Surrogate-model predictions

1. alpha-BeO, Fe-N pair (Fe_Be–N_O): ML-DFT-HSE06 pairing energy ((Fe_Be–N_O)^{0} formed from Fe_Be^{+1} + N_O^{-1}, positive = bound) 2.03 eV